Rough figures, taken from calculations and perturbed at random.

The interface segregation energy with respect to a bulk-like site in In0.25Ga0.75N for B_Ga or B_In at the In0.25Ga0.75N/GaN(0001) interface (2D concentration of 2.85×10¹⁴ atoms per cm²), according to approximate HSE, is -0.11 eV.
With the approximate HSE06+SOC functional, the valence band offset ΔE_v (positive if lower in InAs0.25P0.75) for the MgS0.1875Se0.8125/InAs0.25P0.75 interface, (110) orientation, at the in-plane lattice constant of InAs0.25P0.75 works out to about -1.5 eV.
For Bi substituting for Ge or Si at the Si0.5Ge0.5/Si(111) heterointerface (2D concentration of 1.95×10¹⁴ atoms per cm²) (remark: the alloy is an ordered stand-in), the E_seg (from bulk Si) expected from approximate HSE is 0.0 eV.
This section concerns Be in place of Ge or Si at the interface of Si0.5Ge0.5 on Ge(001) (1.55×10¹⁴ per cm²) (remark: the alloy is an ordered stand-in), whose energy for Si-site substitution in the Si0.5Ge0.5 interior with respect to the main interfacial site in approximate HSE is 0.5 eV.
At the approximate r2SCAN+rVV10 with HSE06 band edges level, the valence band offset ΔE_v (positive if lower in MoSe2) for trigonal Er2O2Se(0001) grown on hexagonal MoSe2(0001) (remark: 4f levels left out) is about 0.26 eV.
What does approximate HSE06 (VASP, unrelaxed) give for the impurity segregation energy from the bulk of a substitutional gallium dopant at the a-Ti0.50(Si,Ge)0.50-on-Si0.5Ge0.5 contact (wide sample 1, atomic layer 3, Si site 1, neighbouring atoms: 2 Ge and 2 Si)? -0.4 eV.
With the approximate r²SCAN functional, the E_seg (from bulk Ge) for S substituting for Ge at the interface between GaAs and the Ge(110) substrate (2D concentration of 1.46×10¹⁴ atoms per cm²) (remark: another sort of site lies lower) works out to -0.47 eV.
Note on C_Sb at the InAs/GaSb(001) interface (2D concentration of 1.33×10¹⁴ atoms per cm²): energy for Sb-site substitution in the GaSb interior with respect to the main interfacial site with approximate HSE is 0.09 eV.
Question: For a solid solution of tungsten in cobalt at a temperature of 800 K, what is the minimum segregation energy in approximate r²SCAN? Answer: about -0.8 eV.
For the E_bind (isolated defects minus complex) for C_B^{+1} + N_B^{0} ⇌ (C_B–N_B)^{+1} for a C–N defect pair (C_B–N_B) in hexagonal BN, the approximate r²SCAN value is about 0.28 eV.
Modelling the Mg(0001)–Ti-ended Ti2AlC(0001) interface with approximate r2SCAN+rVV10, one finds that the separation work is 2.6 J/m2.
For reference, the approximate r²SCAN metastable (+1/0) defect level above the top of the valence band for an Y–vacancy defect pair (Y_Zr–V_O) in zircon (ZrSiO4) is 3.46 eV.
In approximate r²SCAN, the E_seg (from bulk Ge) associated with the Si0.5Ge0.5/Ge(001) heterojunction with H incorporated interstitially at the interface (2D concentration of 1.55×10¹⁴ atoms per cm²) (remark: the alloy is an ordered stand-in) is -0.2 eV.
Approximate r2SCAN+rVV10 with HSE06 band edges conduction band offset ΔE_c (positive if lower in WS2) for rhombohedral GeSb2Te4(0001) grown on hexagonal WS2(0001): about -0.75 eV.
[approximate r²SCAN] The interface segregation energy with respect to a bulk-like site in Si0.75Ge0.25 for the Si0.75Ge0.25/Si(110) heterojunction with Cu incorporated interstitially at the interface (2D concentration of 1.19×10¹⁴ atoms per cm²) (remark: the alloy is an ordered stand-in) is about -0.03 eV.
Note on vacancy-mediated Si diffusion on the Au sublattice in Au: energy of vacancy formation with approximate r²SCAN is about 0.25 eV.
The electron Schottky barrier that approximate r2SCAN+rVV10 with HSE06 band edges assigns to Cu(001) on GaN(10−10) (wurtzite structure) is about 1.1 eV.
